CoTe (cobalt(II) telluride) in F-43m / ML-r2SCAN, quasi-harmonic to first order / mean linear thermal expansion coefficient at 300 K from r2SCAN: 7.2 ppm/°C